Approximate values from a learned model for possibly hypothetical materials (not calculations):

ML-r²SCAN run on (001)-oriented cesium bifluoride surface (space group Pnnm), from the bulk band edges finished: ionisation energy = 7.5 eV
ML-r²SCAN run on RbNaZrO3 (space group C2/c), (21-1) surface, from the bulk band edges finished: ionisation energy = 5.0 eV
ML-HSE06 run on (011)-oriented LaO7Sn2Y surface (space group I212121), from the bulk band edges finished: ionisation energy = 7.1 eV
ML-r²SCAN run on (001)-oriented Bi2BrLuO4 surface (space group P4/mmm), from the bulk band edges finished: ionisation energy = 7.0 eV